{"formula": "Bi4BrClF10", "sg": "P4/nbm", "xc": "ML-r2SCAN and r2SCAN+rVV10", "electronic permittivity": 3.81}
{"formula": "(102) ordered Cd0.5Mg0.5S surface", "sg": "I-42d", "xc": "ML-r2SCAN+rVV10", "ionization potential [eV]": 6.51}
{"formula": "Cu3HfTa3O11", "sg": "R-3c", "xc": "ML-r2SCAN+U", "hole mass [m_e]": 4.7}
{"formula": "(10-14) CrKr2F10 surface", "sg": "R-3m", "xc": "ML-r2SCAN", "ionization potential [eV]": 8.97}
{"formula": "a-Si0.5Ca0.23La0.2Al0.07O1.189N0.297", "xc": "ML-r2SCAN", "remark": "a learned potential made the glass", "static dielectric constant": 11.9}
{"formula": "crystalline MoNb in contact with amorphous Al2O3", "xc": "ML-r2SCAN", "remark": "a learned potential made the glass", "unrelaxed work of separation [J/m²]": 2.50}
{"formula": "Mg3Be4Cd2P6", "sg": "Cmc2_1", "xc": "ML-r2SCAN", "remark": "without LO-TO splitting", "top optical phonon [cm⁻¹]": 529}
{"formula": "Fe6RuIr5", "sg": "Immm", "xc": "ML-r2SCAN", "shear modulus [GPa]": 112}
{"formula": "ordered KZrAgSe0.75S2.25", "sg": "P1", "xc": "ML-r2SCAN+D4", "mean lattice thermal conductivity with one isotope of each element at 300 K by the Boltzmann equation in r2SCAN [W/(m K)]": 0.66}
{"formula": "Ir(100) contact to monolayer TiS3", "xc": "ML-r2SCAN+rVV10", "unrelaxed work of separation [J/m²]": 3.09}
{"formula": "(100) Ca2Pt3O8 surface", "sg": "C2/m", "case": "from the bulk band edges", "xc": "ML-HSE06", "ionization potential [eV]": 3.83}
{"formula": "F-43m ErAuSn(110) on P-4m2 AlInP2(100) [zincblende (110)]", "xc": "ML-r2SCAN+rVV10 with HSE06 band edges", "remark": "4f levels left out", "valence offset (film less substrate) [eV]": 1.31}
{"formula": "amorphous 67HfO2·23.1SiO2·9.9Bi2O3", "xc": "ML-r2SCAN with HSE06's shift", "remark": "a learned potential made the glass; this method failed a lab check", "estimated Tauc gap [eV]": 4.48}
{"formula": "amorphous Hf65N35 at 2.386 g/cm³", "xc": "ML-r2SCAN+rVV10", "remark": "a learned potential made the glass", "formation energy [eV/atom]": -1.16}
{"formula": "Pb2SeI2", "sg": "R-3m", "xc": "ML-r2SCAN+rVV10", "estimated band gap [eV]": 1.61}
{"formula": "(010) Fe5Pt surface", "sg": "Cmmm", "xc": "ML-r2SCAN+rVV10", "surface energy [J/m²]": 2.67}
{"formula": "LiScCr2O8", "sg": "I-4m2", "xc": "ML-r2SCAN", "energy of formation [eV per atom]": -2.30}
{"formula": "a-In8Ge13Se79", "xc": "ML-r2SCAN", "remark": "a learned potential made the glass", "static dielectric constant": 10.3}
{"formula": "amorphous Ge16Se49Al35", "xc": "ML-r2SCAN", "remark": "a learned potential made the glass", "static dielectric constant": 12.1}
{"formula": "ordered Zr0.25Hf0.75N", "sg": "R-3m", "xc": "ML-r2SCAN", "bulk modulus [GPa]": 277}
{"formula": "Cmcm TiSi2(021) on P-3m1 Ag2BaO2(0001)", "xc": "ML-r2SCAN+rVV10 with HSE06 band edges", "remark": "this method failed a lab check", "electron barrier [eV]": 0.08}
{"formula": "Pm-3m TbMg(110) on F-43m YNiBi(110)", "xc": "ML-r2SCAN+rVV10 with HSE06 band edges", "remark": "this method failed a lab check; 4f levels left out", "electron barrier [eV]": 0.15}
{"formula": "Ba3Li3Se2I3O7", "sg": "Pmma", "xc": "ML-r2SCAN+rVV10", "energy of formation [eV per atom]": -1.99}
{"formula": "scandium niobate", "sg": "Pnc2", "case": "Mn-on-Sc substitution (Mn_Sc)", "xc": "ML-r2SCAN with HSE06 band edges", "remark": "further charges may be stable", "transition level above valence band (0/-1) [eV]": 3.17}
{"formula": "SrCaZnN2", "sg": "Cmc21", "xc": "ML-r2SCAN", "static permittivity": 16.4}
{"formula": "Nb14In3N7", "sg": "Pm-3m", "xc": "ML-r2SCAN", "shear modulus [GPa]": 90}
{"formula": "KNa2P3O9", "sg": "P-1", "case": "N-on-O substitution (N_O)", "xc": "ML-r2SCAN with HSE06 band edges", "remark": "further charges may be stable", "transition level above valence band (0/-1) [eV]": 2.52}
{"formula": "Cu2BiSb3F5", "sg": "P2/c", "xc": "ML-r2SCAN", "shear modulus [GPa]": 13.0}
{"formula": "a-Al0.54Hf0.46O1.368N0.241", "xc": "ML-r2SCAN+rVV10", "remark": "a learned potential made the glass", "formation energy [eV/atom]": -3.14}
{"formula": "Ca4TiSn3Si4O20", "sg": "P-1", "xc": "ML-PBE0", "remark": "without LO-TO splitting", "top optical phonon [cm⁻¹]": 1018}
{"formula": "Td-WTe2 contact to monolayer BiOI", "xc": "ML-r2SCAN+rVV10 with HSE06 band edges", "remark": "this method failed a lab check", "electron barrier [eV]": -0.10}
{"formula": "amorphous 73.8HfO2·16.1Al2O3·7.1SiO2·3La2O3", "xc": "ML-r2SCAN with HSE06's shift", "remark": "a learned potential made the glass; this method failed a lab check", "estimated Tauc gap [eV]": 5.70}